Estimates, from a fitted model

Columns: ML-estimated low-frequency dielectric constant; ML-estimated bandgap [eV]
AgTa0.61Nb0.39O3, 400, 2.85
strontium manganese lead oxide Sr2MnPb2O7, 28, 1.44
gadolinium manganese iron oxide Gd2MnFeO6, 22, 1.25
GeHLiO4Sr2, 12, 4.07
Ba6C3O22V4, 10, 3.27
BMgO6Y2, 14, 6.41
barium yttrium gallium oxide BaYGaO4 (No. 139), 17, 4.93
Sr3Ta2ZnO9, 32, 4.47
HoO9P3, 6.0, 7.83
O0.3N0.7, 3.1, 4.71
Ba1.92YbCe0.018NbIn0.08O6.04, 34, 3.82
CaZrO0.47S2.53, 37, 2.40
As4Mg4O20PrY3, 10, 5.31
europium vanadium selenide EuVSe4, 14, 0.73
AsFO2, 7.3, 4.76
Cd2OSb2Sr2, 23, 0.92